Properties predicted by machine learning for materials that may not exist:

ML-r²SCAN+U run on Gd5Mo2O12 in P1 finished: stiffness coefficient c11 = 260 GPa
ML-r2SCAN meta-GGA run on Ac2Ni6SiC in R-3m finished: stiffness coefficient c11 = 188 GPa
ML-r²SCAN+U run on Fe(SeS4)F in C2/c, No. 15 finished: stiffness coefficient c11 = 67 GPa
ML-r2SCAN meta-GGA run on La6Zn2In in Fmmm, No. 69 finished: stiffness coefficient c11 = 64 GPa
ML-r2SCAN meta-GGA run on VY2Si2 in I4/mmm, No. 139 finished: stiffness coefficient c11 = 160 GPa
ML-r2SCAN meta-GGA run on Sr3Pt2Ga4 in C2/m finished: stiffness coefficient c11 = 78 GPa
ML-r2SCAN meta-GGA run on Mg4Hg2O3 in P-3m1, No. 164 finished: stiffness coefficient c11 = 199 GPa
ML-r²SCAN+rVV10 run on Sm4Ge3S12 in R3c, No. 161 finished: stiffness coefficient c11 = 92 GPa
ML-r2SCAN meta-GGA run on Li14Sr14CaN6 in Fm-3m, No. 225 finished: stiffness coefficient c11 = 40 GPa
ML-r2SCAN meta-GGA run on PtZnIn in F-43m finished: stiffness coefficient c11 = 134 GPa
ML-r2SCAN meta-GGA run on Ti2Mn4NbAs2Rh7 in P4/mmm, No. 123 finished: stiffness coefficient c11 = 286 GPa
ML-r2SCAN meta-GGA run on IrCuAg2 in Cmme finished: stiffness coefficient c11 = 246 GPa
ML-r2SCAN meta-GGA run on V6NiGe11 in P2, No. 3 finished: stiffness coefficient c11 = 263 GPa
ML-r2SCAN meta-GGA run on Mg6PtSb2 in P-62m, No. 189 finished: stiffness coefficient c11 = 92 GPa
ML-r2SCAN meta-GGA run on Ti5In5Cu3Ni2Ir5 in F-43m, No. 216 finished: stiffness coefficient c11 = 219 GPa
ML-r²SCAN+rVV10 run on C12H24GdN10O8 in P-1, No. 2 finished: stiffness coefficient c11 = 33 GPa
ML-r2SCAN meta-GGA run on Yb2Hf2Al4Ru in P-31m, No. 162 finished: stiffness coefficient c11 = 167 GPa
ML-r2SCAN meta-GGA run on Y9Th2Ni6Ir25 in R-3m, No. 166 finished: stiffness coefficient c11 = 347 GPa
ML-r2SCAN meta-GGA run on HoCuMoIrW7 in Pnma, No. 62 finished: stiffness coefficient c11 = 435 GPa
ML-r2SCAN meta-GGA run on VCuAu4 in Pmmm finished: stiffness coefficient c11 = 186 GPa
ML-r2SCAN meta-GGA run on GdZnAs in Pnma, No. 62 finished: stiffness coefficient c11 = 139 GPa
ML-r2SCAN meta-GGA run on CaNi6Rh4 in P-6m2 finished: stiffness coefficient c11 = 280 GPa
ML-r2SCAN meta-GGA run on PaOs3B in P6_3/mmc, No. 194 finished: stiffness coefficient c11 = 484 GPa
ML-r2SCAN meta-GGA run on CaYAgO3 in P2_1/m, No. 11 finished: stiffness coefficient c11 = 139 GPa